Machine-learning estimates, not calculations

## zinc-blende GaP, 0 state of Ga-site Mo with an adjacent Ga vacancy
estimated r2SCAN results
migration enthalpy: 2.33 eV

## β-Si3N4, Bi_int [+1]
ML-estimated r2SCAN results
migration barrier: 0.18 eV

## SiC (F-43m), Fe_Si–V_Si pair in charge state 0, 3C
ML-HSE06 results
energy barrier for diffusion (excluding formation): 5.51 eV

## ZnTe (F-43m), -1 state of mobile interstitial H, zinc-blende
ML-estimated HSE06 results
migration barrier: 0.85 eV

## In2O3, Ta substituting In and migrating via a In vacancy in charge state -1, bixbyite
surrogate r2SCAN results
migration barrier: 3.26 eV

## SnO2, +1 state of the Br interstitial, rutile
surrogate r2SCAN results
hopping barrier for long-range diffusion: 0.49 eV

## GaAs (F-43m), Fe_Ga with a neighbouring V_Ga in charge state -2, zinc-blende
ML-estimated r2SCAN results
migration barrier: 1.99 eV

## tetragonal ZrO2, Sn_Zr + V_Zr complex in charge state -4
estimated HSE06 results
activation energy for migration: 2.93 eV

## LiTaO3 (R3c), ruthenium migration by the interstitial mechanism, rhombohedral, charge 0
surrogate HSE06 results
migration barrier: 1.36 eV